C6 Cd2 N6 O6 Sn1 in R$\bar{3}$, No. 148 by ML-r2SCANh => electronic part of the relative permittivity (ε$_{el}$) 3.21